A fitted model's guesses for known or invented materials (not simulated directly)

We ran ML-r2SCAN on Pd2 Rh1 Ta18 [#123] and found that its absorptive part of the interband relative permittivity at 0.75 eV is 69.